Q: What does ML-DFT (r2SCAN) give for Bi₃ScO₆ in Ia-3, #206?
A: The vibrational Helmholtz free energy at 298 K is 8 meV atom⁻¹.

Q: What does ML-r2SCAN+rVV10 give for CsSnSe₃ in C2/c, #15?
A: The vibrational Helmholtz free energy at 298 K is -63 meV atom⁻¹.

Task: estimate the ML-r2SCAN+rVV10 result for MnAl₂Te₃S in P1, #1.
Answer: vibrational Helmholtz free energy at 298 K -25 meV atom⁻¹

Q: What does ML-DFT (r2SCAN) give for HoClO in F-43m, #216?
A: The vibrational Helmholtz free energy at 298 K is 6 meV atom⁻¹.

Q: What does ML-DFT (r2SCAN) give for Ni₂Pt₃Al₂ in Ibam, #72?
A: The vibrational Helmholtz free energy at 298 K is -17 meV atom⁻¹.

Task: estimate the ML-DFT (r2SCAN) result for HoBi2O4F in P4/mmm.
Answer: vibrational Helmholtz free energy at 298 K 8 meV atom⁻¹

Task: estimate the ML-r2SCAN+U result for Bi₂ICrO₆ in R3, #146.
Answer: vibrational Helmholtz free energy at 298 K 17 meV atom⁻¹

Task: estimate the ML-DFT (r2SCAN) result for Ac₂Hf₂O₅Se₂ in I4/mmm, #139.
Answer: vibrational Helmholtz free energy at 298 K 3 meV atom⁻¹

Task: estimate the ML-DFT (r2SCAN) result for Nd2Hf2O5Se2 in I4/mmm.
Answer: vibrational Helmholtz free energy at 298 K 10 meV atom⁻¹

Q: What does ML-r2SCAN+rVV10 give for Sr₅OS₄ in I4, #79?
A: The vibrational Helmholtz free energy at 298 K is -21 meV atom⁻¹.

Q: What does ML-DFT (r2SCAN) give for CdSbP in I2₁2₁2₁, #24?
A: The vibrational Helmholtz free energy at 298 K is -37 meV atom⁻¹.

Task: estimate the ML-r2SCAN+U result for Sm₁₂Lu₆Al₂PtO₃₁ in P1, #1.
Answer: vibrational Helmholtz free energy at 298 K 26 meV atom⁻¹

Q: What does ML-r2SCAN+U give for Cs₂AgFeF₆ in C2/m, #12?
A: The vibrational Helmholtz free energy at 298 K is -25 meV atom⁻¹.

Q: What does ML-DFT (r2SCAN) give for sodium magnesium hydride in P6₃/mmc, #194?
A: The vibrational Helmholtz free energy at 298 K is 100 meV atom⁻¹.

Task: estimate the ML-r2SCAN+rVV10 result for TlSbO₃ in R-3, #148.
Answer: vibrational Helmholtz free energy at 298 K 19 meV atom⁻¹

Task: estimate the ML-r2SCAN+U result for MgFeP₂O₇ in P-1, #2.
Answer: vibrational Helmholtz free energy at 298 K 73 meV atom⁻¹